# Learned estimates of DFT results for possibly hypothetical materials (not simulated directly)

ML-r2SCAN+U run on Pr2Ga4SbAsH12 [P-1] finished: formation energy = -0.34 eV atom⁻¹
ML-HSE06 run on HfTaSe (hafnium tantalum selenide) [P4/nmm] finished: predicted bandgap energy = 0.00 eV
ML-r2SCAN+rVV10 run on graphite contact to single-layer MoSSe (S side down) finished: unrelaxed work of adhesion = 0.33 J/m²
ML-r2SCAN run on YRhSb [P-62m], (20-21) surface finished: work function Φ = 3.72 eV
ML-r2SCAN with HSE06's shift run on amorphous La47Hf29Zr18Si6 oxide (remark: a learned potential made the glass; this method failed a lab check) finished: predicted Tauc band gap = 5.38 eV
ML-r2SCAN+rVV10 run on TaC(100) contact to single-layer h-BN finished: unrelaxed work of adhesion = 0.42 J/m²
ML-r2SCAN+rVV10 run on Li2ZnGeTe4 [I-4] finished: G = 13.2 GPa
ML-r2SCAN+rVV10 run on AgGaTeS [Cc], (100) surface finished: γ_surf = 0.51 J/m²
ML-HSE06 run on U2GeTe4 [C2/m], V on U's site (remark: further charges may be stable) finished: ε(+1/0) − Ev = 0.01 eV
ML-r2SCAN run on La2Pd intermetallic [Pnma] finished: predicted bandgap energy = 0.00 eV
ML-r2SCAN run on Ti3VIn2N2 (titanium vanadium indium nitride) [P3m1] finished: G = 101 GPa
ML-GW (G0W0@r2SCAN) run on ZnGaAsS [R3m] finished: predicted bandgap energy = 2.11 eV